Values estimated by a neural network for known or invented materials (not calculations):

[ML-r2SCAN meta-GGA] gallium nitride (10-10)–RhSn2 interface: γ_int = 1.63 J m-2
[ML-r2SCAN meta-GGA] InAlAs2 (110)–terbium interface: γ_int = -3.01 J m-2